These calculated values have been blurred a little, so none is exact

| Compound | System | Theory | Remark | Binding energy (positive if they attract) (Lu_Hf(-1) + F_i(+1) → Lu_Hf–F_i(0)) [eV] |
|---|---|---|---|---|
| baddeleyite-type hafnium(IV) oxide | lutetium substitutional on hafnium adjacent to a fluorine interstitial defect (Lu_Hf–Fᵢ) | approximate DFT-HSE06 | Lu_Hf–F_i(0) can rearrange into a lower defect; the host may rearrange around Lu_Hf–F_i(0); Lu_Hf–F_i can rearrange into a lower defect; F_i(+1) can rearrange into a lower defect; F_i can rearrange into a lower defect | 1 |